Learned estimates of DFT results for real and hypothetical materials:

At the ML-r²SCAN+U+rVV10 level, monoclinic Rb5EuMo4O16 (#10) (remark: without LO-TO splitting) shows a maximum zone-center phonon frequency (no LO-TO splitting) of 961 cm⁻¹.

At the ML-r²SCAN+U level, Cu3Ni2SbO6 (P-1) shows a predicted band gap of 1.10 eV.

At the ML-r2SCAN meta-GGA level, orthorhombic V3C2 (#71) shows a formation energy from the elements of -0.56 eV/atom.

At the ML-r2SCAN meta-GGA level, MoB deposited on Si(111) shows an interface energy of 1.51 J/m2.